Estimated by a model fitted to DFT

With estimated HSE06, we obtain for N at the O position neighboring Se at the O position in baddeleyite (ZrO$_2$) a binding energy (positive if they attract) (N_O(+4) + Se_O(+2) → N_O–Se_O(+6)) of 0.06 eV.

With ML-estimated HSE06, we obtain for Ga on Si's site next to Mg on Si's site in HfSiO4 (space group I41/amd) a binding energy (positive if they attract) (Ga_Si(-1) + Mg_Si(-2) → Ga_Si–Mg_Si(-3)) of -0.77 eV.

Calculations on B at the Hf position neighboring Sc at the Hf position in monoclinic HfO$_2$ (space group P2$_1$/c) with surrogate HSE06 yield a binding energy (positive if they attract) (between neutral defects) of 1.1 eV.

Calculations on Sc on Al's site next to Y on Al's site in wurtzite AlN (space group P63mc) with ML-HSE06 yield a binding energy (positive if they attract) (Fermi level at mid-gap) of -0.06 eV.

Calculations on Sn at the Ga position neighboring an interstitial Cu atom in α-GaN with ML-estimated HSE06 yield a binding energy (positive if they attract) (Fermi level at the conduction band's bottom) of 0.83 eV.

With ML-estimated HSE06, we obtain for Cd at the W position neighboring an interstitial Cu atom in tungstenite (WS$_2$) (space group P6$_3$/mmc) a binding energy (positive if they attract) (Cd_W(-2) + Cu_i(+1) → Cd_W–Cu_i(-1)) of 1.26 eV.

Calculations on substitutional As neighboring an interstitial Na atom in C (space group Fd-3m) with ML-predicted HSE06 yield a binding energy (positive if they attract) (between neutral defects) of 1.62 eV.

Calculations on substitutional B neighboring substitutional Sb in diamond-cubic Ge with ML-HSE06 yield a binding energy (positive if they attract) (between neutral defects) of 1.09 eV.

Calculations on Sr at the Si position neighboring an interstitial Na atom in α-quartz SiO$_2$ (space group P3$_2$21) with surrogate HSE06 yield a binding energy (positive if they attract) (Fermi level at mid-gap) of 2.69 eV.

Calculations on Mg at the Zn position neighboring an interstitial Na atom in wurtzite ZnO (space group P6$_3$mc) with estimated HSE06 yield a binding energy (positive if they attract) (Fermi level at the valence band's top) of 0 eV.

With ML-HSE06, we obtain for Li at the Be position neighboring Na at the Be position in wurtzite BeO (space group P6$_3$mc) a binding energy (positive if they attract) (Li_Be(0) + Na_Be(0) → Li_Be–Na_Be(0)) of 0.77 eV.

Calculations on La at the C position neighboring an interstitial O atom in 4H-SiC (space group P6$_3$mc) with ML-estimated HSE06 yield a binding energy (positive if they attract) (La_C(-1) + O_i(0) → La_C–O_i(-1)) of 1.26 eV.

With ML-predicted HSE06, we obtain for Si on Ga's site next to a vacancy of Zn in InGaZnO4 (space group P2/m) (an ordered alloy) a binding energy (positive if they attract) (Si_Ga(+1) + v_Zn(+1) → Si_Ga–v_Zn(+2)) of -0.04 eV.

Calculations on As at the O position neighboring Ta at the Ga position in β-Ga$_2$O$_3$ (space group C2/m) with estimated HSE06 yield a binding energy (positive if they attract) (As_O(+1) + Ta_Ga(+2) → As_O–Ta_Ga(+3)) of -0.6 eV.

Calculations on Hf at the In position neighboring an interstitial Cr atom in c-In$_2$O$_3$ with ML-predicted HSE06 yield a binding energy (positive if they attract) (Hf_In(+1) + Cr_i(0) → Hf_In–Cr_i(+1)) of 0.11 eV.

With ML-predicted HSE06, we obtain for F at the Ge position neighboring Pt at the Ge position in zinc-blende SiGe (an ordered alloy) a binding energy (positive if they attract) (between neutral defects) of 1.29 eV.

Calculations on C at the Ge position neighboring Si at the Ge position in α-quartz GeO$_2$ with surrogate HSE06 yield a binding energy (positive if they attract) (C_Ge(0) + Si_Ge(0) → C_Ge–Si_Ge(0)) of -0.07 eV.

With ML-estimated HSE06, we obtain for Hf at the Al position neighboring an interstitial Cl atom in corundum (Al$_2$O$_3$) a binding energy (positive if they attract) (Hf_Al(-1) + Cl_i(-1) → Hf_Al–Cl_i(-2)) of 1.02 eV.

With estimated HSE06, we obtain for substitutional Ag neighboring an interstitial Co atom in diamond cubic Si a binding energy (positive if they attract) (between neutral defects) of 1.4 eV.

With ML-estimated HSE06, we obtain for La on B's site next to N on B's site in h-BN (space group P63/mmc) a binding energy (positive if they attract) (Fermi level at the valence band's top) of 0.7 eV.

With surrogate HSE06, we obtain for Sc at the Ti position neighboring Sc at the Ti position in anatase TiO$_2$ (space group I4$_1$/amd) a binding energy (positive if they attract) (Fermi level at the host's own trapped hole's level) of 0.32 eV.

With ML-HSE06, we obtain for Ta at the Cd position neighboring an interstitial Cl atom in zinc-blende CdTe a binding energy (positive if they attract) (Ta_Cd(+1) + Cl_i(-1) → Ta_Cd–Cl_i(0)) of 0.57 eV.

With estimated HSE06, we obtain for Cl at the O position neighboring an O antisite on the Al site in rhombohedral LaAlO$_3$ a binding energy (positive if they attract) (Cl_O(+1) + O_Al(+2) → Cl_O–O_Al(+3)) of 0.68 eV.

With estimated HSE06, we obtain for a vacancy of Ga next to interstitial Li in zinc-blende GaP (space group F-43m) a binding energy (positive if they attract) (between neutral defects) of 2.58 eV.